Estimates, from a fitted model

Columns: ML-estimated Debye temperature [K]; ML-estimated elastic modulus [GPa]; ML-estimated hardness [GPa]; ML-estimated bulk modulus [gigapascals]
YGa2Rh = 296 122 4.74 103
Y$_4$OAl$_6$Ge$_6$ = 325 104 4.73 82
CuIr2Te3.7S0.3 = 161 66 2.99 83
BaAg$_2$SnTe$_2$S$_2$ = 158 35.2 1.41 31.3
Hf3Sn14 (Fddd) = 231 96 1.78 76
Ba$_3$Cr$_2$(SiO$_4$)$_3$ = 456 137 10.1 109
Ti-Sn-Pt compound TiSnPt$_2$ = 189 100 3.64 178
TiNbVO3 = 576 272 10.7 196